Neural-network predictions for materials that may not exist (not first-principles results)

With ML-r²SCAN+rVV10, we obtain for a-Ge11S13Sb29Te47 (remark: a learned potential made the glass) a density ρ of 5.4 g/cm³.

Calculations on amorphous Zn57Sn30In13 oxide with ML-r²SCAN+rVV10 (remark: a learned potential made the glass) yield a density ρ of 6.2 g/cm³.

Calculations on a-Zr0.82Sn0.14Al0.04OxNy (N/(N+O) = 0.5) with ML-r²SCAN+rVV10 (remark: a learned potential made the glass) yield a density ρ of 5.7 g/cm³.

With ML-r²SCAN+rVV10, we obtain for amorphous Si81Ga19 oxide (remark: a learned potential made the glass) a density ρ of 2.6 g/cm³.